{"formula": "cubic SrHg (100) deposited on zinc-blende ZnTe (110)", "xc": "ML-r²SCAN+rVV10", "remark": "this method failed a lab check", "work of interfacial separation [J/m²]": 1.1}
{"formula": "bcc Li (100) deposited on orthorhombic SrZrO3 (001)", "xc": "ML-r²SCAN+rVV10", "remark": "this method failed a lab check", "work of interfacial separation [J/m²]": 1.2}
{"formula": "I4/mcm TlInSe2(211) on P21 Te2O5(001)", "xc": "ML-r²SCAN+rVV10", "remark": "this method failed a lab check", "work of interfacial separation [J/m²]": 0.5}
{"formula": "fcc Pt (111) deposited on orthorhombic RbO (011)", "xc": "ML-r²SCAN+rVV10", "remark": "this method failed a lab check", "work of interfacial separation [J/m²]": 0.8}
{"formula": "body-centered tetragonal In (001) deposited on rhombohedral B (10-11), fit 2", "xc": "ML-r²SCAN+rVV10", "remark": "this method failed a lab check", "work of interfacial separation [J/m²]": 2.2}
{"formula": "CsCl-type NdCd (100) deposited on monoclinic HfS3 (001)", "xc": "ML-r²SCAN+rVV10", "remark": "this method failed a lab check", "work of interfacial separation [J/m²]": 3.1}
{"formula": "F-43m SiC(110) on C2/m MgV2O6(001), fit 3", "xc": "ML-r²SCAN+rVV10", "remark": "this method failed a lab check", "work of interfacial separation [J/m²]": 1.7}
{"formula": "P4/nmm HfSiS(001) on Pa-3 RuSe2(100)", "xc": "ML-r²SCAN+rVV10", "remark": "this method failed a lab check", "work of interfacial separation [J/m²]": 0.6}
{"formula": "cubic ZrMo2 (100) deposited on hexagonal Ta2GaC (0001)", "xc": "ML-r²SCAN+rVV10", "remark": "this method failed a lab check", "work of interfacial separation [J/m²]": 4.9}
{"formula": "hexagonal Ru (0001) deposited on monoclinic YTaO4 (010)", "xc": "ML-r²SCAN+rVV10", "remark": "this method failed a lab check", "work of interfacial separation [J/m²]": 1.1}
{"formula": "hexagonal WN (0001) deposited on hexagonal Na3Sb (0001)", "xc": "ML-r²SCAN+rVV10", "remark": "this method failed a lab check", "work of interfacial separation [J/m²]": 1.5}
{"formula": "Pnma SnSe(100) on Ia-3 Lu2O3(100)", "xc": "ML-r²SCAN+rVV10", "remark": "this method failed a lab check", "work of interfacial separation [J/m²]": 1.2}
{"formula": "orthorhombic Ag3Sn (001) deposited on cubic YN (100)", "xc": "ML-r²SCAN+rVV10", "remark": "this method failed a lab check", "work of interfacial separation [J/m²]": 1.0}
{"formula": "Cmcm Sr2Ta2O7(010) on R-3c AlF3(01-12)", "xc": "ML-r²SCAN+rVV10", "remark": "this method failed a lab check", "work of interfacial separation [J/m²]": 0.8}
{"formula": "TaN (10-10) (P-6m2) deposited on anti-Ruddlesden–Popper Ca4Bi2O (001)", "xc": "ML-r²SCAN+rVV10", "remark": "this method failed a lab check", "work of interfacial separation [J/m²]": 0.9}
{"formula": "cubic HfN (100) deposited on cubic ZnS (110)", "xc": "ML-r²SCAN+rVV10", "remark": "this method failed a lab check", "work of interfacial separation [J/m²]": 1.2}
{"formula": "cubic TiW (100) [bcc (100)] deposited on cubic SrTiO3 (100)", "xc": "ML-r²SCAN+rVV10", "remark": "this method failed a lab check", "work of interfacial separation [J/m²]": 2.8}
{"formula": "hexagonal ZrB2 (0001) deposited on cubic InSb (110)", "xc": "ML-r²SCAN+rVV10", "remark": "this method failed a lab check", "work of interfacial separation [J/m²]": 2.6}
{"formula": "rhombohedral CsICl2 (10-11) deposited on orthorhombic AlInN2 (100) [wurtzite (11-20)], fit 2", "xc": "ML-r²SCAN+rVV10", "remark": "this method failed a lab check", "work of interfacial separation [J/m²]": 0.8}
{"formula": "CrB-type TaB (010) deposited on hexagonal MoN (10-10)", "xc": "ML-r²SCAN+rVV10", "remark": "this method failed a lab check", "work of interfacial separation [J/m²]": 5.0}
{"formula": "orthorhombic Ta3N5 (110) deposited on tetragonal CuBSe2 (101)", "xc": "ML-r²SCAN+rVV10", "remark": "this method failed a lab check", "work of interfacial separation [J/m²]": 1.1}
{"formula": "monoclinic BiVO4 (010) deposited on hexagonal Hf2S (0001)", "xc": "ML-r²SCAN+rVV10", "remark": "this method failed a lab check", "work of interfacial separation [J/m²]": 4.1}
{"formula": "cubic Ag2O (100) deposited on tetragonal SnO2 (110)", "xc": "ML-r²SCAN+rVV10", "remark": "this method failed a lab check", "work of interfacial separation [J/m²]": 1.7}
{"formula": "orthorhombic PdSi (011) deposited on 1T'-MoTe2 (001)", "xc": "ML-r²SCAN+rVV10", "remark": "this method failed a lab check", "work of interfacial separation [J/m²]": 0.7}
{"formula": "body-centered tetragonal In (101) deposited on cubic YbHg (110), fit 2", "xc": "ML-r²SCAN+rVV10", "remark": "this method failed a lab check", "work of interfacial separation [J/m²]": 1.5}
{"formula": "P4/nmm BiOF(001) on P63/m LaBr3(10-11)", "xc": "ML-r²SCAN+rVV10", "remark": "this method failed a lab check", "work of interfacial separation [J/m²]": 0.3}
{"formula": "C15 NdMg2 (100) deposited on tetragonal GeO2 (100)", "xc": "ML-r²SCAN+rVV10", "remark": "this method failed a lab check", "work of interfacial separation [J/m²]": 3.2}
{"formula": "monoclinic MoO2 (010) deposited on tetragonal TeO2 (101)", "xc": "ML-r²SCAN+rVV10", "remark": "this method failed a lab check", "work of interfacial separation [J/m²]": 0.6}
{"formula": "Fm-3m ZrN(100) on P63/mmc AuSn(10-11)", "xc": "ML-r²SCAN+rVV10", "remark": "this method failed a lab check", "work of interfacial separation [J/m²]": 1.9}
{"formula": "Cmcm V2B3(010) on Pm-3m K3OI(110)", "xc": "ML-r²SCAN+rVV10", "remark": "this method failed a lab check", "work of interfacial separation [J/m²]": 0.7}
{"formula": "Fm-3m Rh(100) on Pnma MoGe2(001)", "xc": "ML-r²SCAN+rVV10", "remark": "this method failed a lab check", "work of interfacial separation [J/m²]": 4.9}
{"formula": "cubic LaPd3 (100) deposited on cubic ZrO2 (111)", "xc": "ML-r²SCAN+rVV10", "remark": "this method failed a lab check", "work of interfacial separation [J/m²]": 1.4}